{"formula": "K4Au2BiAs", "sg": "Amm2", "xc": "ML-r2SCAN shifted to the HSE06 gap + spin-orbit coupling", "onset of direct absorption at 1 per μm [eV]": 1.59}
{"formula": "S6SbSr2Tm", "sg": "#14", "case": "at 300 K", "xc": "ML-DFT (r2SCAN)", "lattice thermal conductivity [W/(m K)]": 1.86}
{"formula": "GaMgNiTi", "sg": "#216", "xc": "ML-DFT (r2SCAN)", "interband ε2 (2 eV)": 14.4}
{"formula": "MnTiZr", "sg": "#74", "xc": "ML-DFT (r2SCAN)", "wavelength (dip in reflectance) [nm]": 435}